| formula | symmetry | system | functional | remark | result |
|---|---|---|---|---|---|
| AlMnNd3S7 | P63 | - | ML-r²SCAN and HSE06 | - | static relative permittivity 16 |
| PtIrCo2 | P-31m | - | ML-DFT-r2SCAN | - | ΔEf 0.0 eV atom⁻¹ |
| TaPt2 deposited on AlGaSb2(110) | - | - | ML-r²SCAN with HSE06 band edges | this method failed a lab check | electron Schottky barrier 0.5 eV |
| trigonal AgScSe2(10-14) with a tetragonal NbP(101) overlayer | - | - | ML-r²SCAN+rVV10 with HSE06 band edges | this method failed a lab check | electron Schottky barrier 0.6 eV |
| Nb3AlO4 | P21 | - | ML-DFT-r2SCAN | - | shear modulus μ 117 GPa |
| ThSiO4 | I41/amd | - | ML-r²SCAN+rVV10 | - | estimated E_gap 5.6 eV |
| P-1 Fe3Al2Si3(001) on P42/mnm MgF2(101), fit 3 | - | - | ML-r²SCAN+rVV10 | this method failed a lab check | work of interfacial separation 0.8 J m⁻² |
| InMn3Zn2 | P3m1 | - | ML-DFT-r2SCAN | - | ΔEf 0.0 eV atom⁻¹ |
| β-(AlxGa1−x)2O3 (x = 0.625)/β-Al0.75In0.5Ga0.75O3 heterojunction, (001) orientation, at the in-plane lattice constant of β-Ga2O3 | - | - | an ML model of a dielectric-dependent hybrid + SOC | this method failed a lab check | VBM of β-Al1.25Ga0.75O3 relative to β-Al0.75In0.5Ga0.75O3 -0.3 eV |
| LiTaO3(10−10) (lithium niobate structure)–Bi(0001) interface | - | - | ML-r²SCAN+rVV10 with HSE06 band edges | - | electron Schottky barrier 1.6 eV |
| Sc2MnSn3Te5Se4 | P63/m | - | ML-r²SCAN+rVV10 | - | estimated E_gap 0.2 eV |
| β-AlIn0.25Ga0.75O3/β-Al1.25In0.5Ga0.25O3 on β-Al0.25Ga1.75O3(−201) | - | - | an ML model of a dielectric-dependent hybrid + SOC | this method failed a lab check | VBM of β-AlIn0.25Ga0.75O3 relative to β-Al1.25In0.5Ga0.25O3 -0.2 eV |
| MnTi2Y3Ba2O12 (110) | P-1 | - | an ML model of the study of adsorption in HSE06 (starting from r²SCAN's structures) | - | HSE06 ΔE_ads(H) -0.7 eV |
| ScTeS | C2/m | - | ML-G0W0 with spin-orbit coupling | - | estimated E_gap 0.9 eV |
| SrSnO3/BaZrxSn1−xO3 (x = 0.75) heterojunction, (001) orientation, at the in-plane lattice constant of KTa0.5Nb0.5O3 | - | - | an ML model of a dielectric-dependent hybrid + SOC | this method failed a lab check | CBM of BaZr0.75Sn0.25O3 relative to SrSnO3 1.6 eV |
| Ca3Ti3Ga9Rh2 | P-3m1 | - | ML-DFT-r2SCAN | - | plasma frequency 2.3 eV |
| TaIr deposited on Ge(111) | - | - | ML-r²SCAN with HSE06 band edges | this method failed a lab check | electron Schottky barrier 0.6 eV |
| Sc2TmYO6 (010) | Pmc21 | - | ML-DFT-r2SCAN | 4f levels left out | ionization potential (IP) 6.0 eV |
| Tl3NO4 | P63 | - | ML-DFT-r2SCAN | - | clamped-ion dielectric permittivity ε(∞) 4.6 |
| La2CeCs3Se6 | C2/m | - | ML-r²SCAN+rVV10 | - | electron band mass 2.7 m_e |
| TiRh2FeO6 | P1 | - | ML-r²SCAN+U | - | electron band mass 2.8 m_e |
| Sr2CaLi2SiTe2 | R-3m | - | ML-DFT-HSE06 | - | estimated E_gap 1.0 eV |
| rhombohedral InSe(0001) with an orthorhombic Co2Si(101) overlayer | - | - | ML-r²SCAN+rVV10 with HSE06 band edges | this method failed a lab check | electron Schottky barrier 0.4 eV |
| Zn(0001) on Al-ended LiAlO2(101) (γ-LiAlO2 structure) | - | - | ML-r²SCAN+rVV10 | this method failed a lab check | work of separation (WoS) 0.9 J m⁻² |
| InxGa1−xAs (x = 0.125)/Al0.6875Ga0.3125As0.6875Sb0.3125 heterojunction, (001) orientation, at the in-plane lattice constant of In0.25Al0.75P | - | - | ML-HSE06 + SOC | this method failed a lab check | VBM of In0.125Ga0.875As relative to Al0.6875Ga0.3125As0.6875Sb0.3125 -0.1 eV |
| In0.25Al0.75As0.375Sb0.625/InxAl1−xAs (x = 0.0625) heterojunction, (001) orientation, at the in-plane lattice constant of In0.25Al0.75Sb | - | - | ML-HSE06 + SOC | this method failed a lab check | CBM of In0.0625Al0.9375As relative to In0.25Al0.75As0.375Sb0.625 -0.4 eV |
| Na2GeO3 | P21/c | at 300 K | ML-DFT-r2SCAN | - | isotope-pure lattice thermal conductivity (LTC) 3.0 W/(m·K) |
| Cu6Te3Pd5W2 (021) | C2/m | - | ML-r²SCAN+rVV10 | - | E_vac − EF 4.6 eV |
| kesterite Cu2ZnGeTe4(001)/cubic LaN(100) junction | - | - | ML-r²SCAN+rVV10 | this method failed a lab check | work of interfacial separation 1.3 J m⁻² |
| Li3OBr | P63/mmc | - | ML-DFT-r2SCAN | - | electron band mass 0.4 m_e |
| cubic MgAl2O4(110) with a cubic TiW(110) [bcc (110)] overlayer | - | - | ML-r²SCAN+rVV10 with HSE06 band edges | this method failed a lab check | electron Schottky barrier 2.8 eV |
| Mg4TiSi3O12 | C2 | N on O's site | ML-r²SCAN+rVV10 with HSE06 band edges | further charges may be stable | E(+/0) - E_VBM 1.3 eV |